Estimates for ideal, clean interfaces

With ML-r2SCAN+rVV10, we obtain for monoclinic Ni3Sn4(100) on cubic PdCu3(100) a work of separation of 2.9 J/m².